Calculated results with some random noise added

monoclinic HfO2 (P21/c), C on O's site next to a vacancy of O by approximate HSE06 hybrid DFT -> binding energy (positive if they attract) (C_O(-2) + v_O(0) → C_O–v_O(-2)) 0.62 eV
alpha-quartz silicon(IV) oxide, complex of O-site S and O-site F (S<sub>O</sub>–F<sub>O</sub>) by approximate HSE06 hybrid DFT (remark: the host may rearrange around F_O(0)) -> binding energy (positive if they attract) (between neutral defects) 0.18 eV
β-gallia (No. 12), complex of an O-site vacancy and a Ga-site vacancy (V<sub>O</sub>–V<sub>Ga</sub>) by approximate HSE06 hybrid DFT (remark: a lower state of v_Ga–v_O(+2) may be missing; v_Ga–v_O can rearrange into a lower defect; v_Ga can rearrange into a lower defect) -> binding energy (positive if they attract) (v_Ga(0) + v_O(+2) → v_Ga–v_O(+2)) 2.16 eV
zinc-blende GaAs (F-43m), B on Ga's site next to a vacancy of Ga by approximate HSE06 hybrid DFT (remark: B_Ga–v_Ga can rearrange into a lower defect; v_Ga can rearrange into a lower defect) -> binding energy (positive if they attract) (B_Ga(0) + v_Ga(0) → B_Ga–v_Ga(0)) -0.08 eV
wurtzite gallium mononitride (No. 186), complex of Ga-site Ca and N-site As (Ca<sub>Ga</sub>–As<sub>N</sub>) by approximate HSE06 hybrid DFT (remark: As_N–Ca_Ga(+4) can rearrange into a lower defect; As_N–Ca_Ga(+4) may not be converged; As_N–Ca_Ga can rearrange into a lower defect; the host may rearrange around As_N–Ca_Ga(+4)) -> binding energy (positive if they attract) (As_N(+1) + Ca_Ga(+1) + 2 h⁺ → As_N–Ca_Ga(+4)) 1.62 eV
4H-carborundum, complex of Si-site Be and Si-site Be (Be<sub>Si</sub>–Be<sub>Si</sub>) by approximate HSE06 hybrid DFT (remark: Be_Si–Be_Si(0) may not be converged; Be_Si–Be_Si can rearrange into a lower defect) -> binding energy (positive if they attract) (Fermi level at the valence band's top) 0.48 eV
diamond cubic elemental silicon (No. 227), complex of a H interstitial and a F interstitial (H<sub>i</sub>–F<sub>i</sub>) by approximate HSE06 hybrid DFT -> binding energy (positive if they attract) (Fermi level at mid-gap) 1.01 eV
α-aluminium oxide, complex of Al-site Ti and Al-site Ca (Ti<sub>Al</sub>–Ca<sub>Al</sub>) by approximate HSE06 hybrid DFT -> binding energy (positive if they attract) (Ca_Al(-1) + Ti_Al(0) → Ca_Al–Ti_Al(-1)) -0.32 eV
2H-WSe2 (P63/mmc), P on Se's site next to a vacancy of Se by approximate HSE06 hybrid DFT (remark: P_Se–v_Se(-2) has its parts in two layers) -> binding energy (positive if they attract) (P_Se(-1) + v_Se(-1) → P_Se–v_Se(-2)) -0.24 eV
monoclinic zirconium oxide, complex of Zr-site Y and Zr-site Nb (Y<sub>Zr</sub>–Nb<sub>Zr</sub>) by approximate HSE06 hybrid DFT -> binding energy (positive if they attract) (Nb_Zr(0) + Y_Zr(-1) → Nb_Zr–Y_Zr(-1)) -0.34 eV
wurtzite aluminium nitride, complex of Al-site Zn and Al-site Ga (Zn<sub>Al</sub>–Ga<sub>Al</sub>) by approximate HSE06 hybrid DFT -> binding energy (positive if they attract) (Ga_Al(0) + Zn_Al(0) → Ga_Al–Zn_Al(0)) 0.18 eV
zircon-type hafnium(IV) silicate, complex of a H interstitial and a Hf-site vacancy (H<sub>i</sub>–V<sub>Hf</sub>) by approximate HSE06 hybrid DFT (remark: the host may rearrange around v_Hf–H_i(+2); the host may rearrange around v_Hf(+1)) -> binding energy (positive if they attract) (v_Hf(+1) + H_i(+1) → v_Hf–H_i(+2)) 1.27 eV